Cs2LiTi3F12 (R-3m)
functional: ML-r²SCAN+U and HSE06
static ε$_{r}$: 8.8

Ag$_{2}$PRbS$_{4}$ (C2/c, monoclinic)
functional: ML-HSEsol
static ε$_{r}$: 8.8

Cl$_{3}$Cr$_{2}$Cs$_{4}$F$_{9}$Ti (Pc, monoclinic)
functional: ML-r²SCAN+U+rVV10 and HSE06
static ε$_{r}$: 7.3

Ba2BiCoO6 (I4/mmm)
functional: ML-r²SCAN+U and HSE06
static ε$_{r}$: 28.8

NiO$_{4}$SiSr (Pnma, orthorhombic)
functional: ML-r²SCAN
static ε$_{r}$: 9.0

AcCsSe$_{2}$ (R$\bar{3}$m, rhombohedral)
functional: ML-r²SCAN and r²SCAN+rVV10
static ε$_{r}$: 11.0

NbO$_{4}$V (P2$_{1}$/c, monoclinic)
functional: ML-r²SCAN+U and HSE06
static ε$_{r}$: 63.7

Cs$_{3}$F$_{8}$NaZn$_{2}$ (P$\bar{3}$m1, trigonal)
functional: ML-r²SCAN
static ε$_{r}$: 8.0

La$_{2}$O$_{3}$ (Ia$\bar{3}$, cubic)
functional: ML-r²SCAN
static ε$_{r}$: 17.3

BaLaScZrO6 (C2/m)
functional: ML-DFT-LDA
static ε$_{r}$: 39.0

O$_{3}$SeSr$_{4}$ (I$\bar{4}$2m, tetragonal)
functional: ML-r²SCAN
static ε$_{r}$: 11.4

Au$_{2}$Gd$_{3}$KNaO$_{8}$ (P$\bar{1}$, triclinic)
functional: ML-r²SCAN and HSE06
static ε$_{r}$: 13.1

La2ZrO5 (Cmcm)
functional: ML-r²SCAN0
static ε$_{r}$: 13.6

NaO$_{8}$RhS$_{2}$ (P1, triclinic)
functional: ML-r²SCAN+U, with HSE06's ε∞
static ε$_{r}$: 6.7

Hf$_{2}$O$_{6}$W (P$\bar{1}$, triclinic)
functional: ML-r²SCAN+U and HSE06
static ε$_{r}$: 18.9

alpha-Cl$_{3}$NY$_{2}$
functional: ML-r²SCAN and HSE06
static ε$_{r}$: 10.6

CN$_{6}$Si$_{4}$Y$_{2}$ (P2$_{1}$/c, monoclinic)
functional: ML-r²SCAN
static ε$_{r}$: 17.3

NaSrTeIrF4 (P21/c)
functional: ML-r²SCAN and r²SCAN+rVV10
static ε$_{r}$: 9.6

S$_{2}$SnSr (Pmc2$_{1}$, orthorhombic)
functional: ML-r²SCAN and r²SCAN+rVV10
static ε$_{r}$: 25.5

SnNbMoO6 (P42nm)
functional: ML-r²SCAN+U and HSE06
static ε$_{r}$: 20.7

beta-K2SO4-type Cl$_{4}$Cs$_{2}$Zn
functional: ML-r²SCAN and r²SCAN+rVV10
static ε$_{r}$: 6.6

Lu3Cu2FeO7 (P3m1)
functional: ML-r²SCAN+U and HSE06
static ε$_{r}$: 13.0

Ag$_{2}$BeMg$_{6}$Se$_{6}$SiTe$_{4}$ (P2$_{1}$/c, monoclinic)
functional: ML-r²SCAN
static ε$_{r}$: 8.9

BeNi$_{2}$O$_{3}$ (Cmc2$_{1}$, orthorhombic)
functional: ML-r²SCAN
static ε$_{r}$: 9.3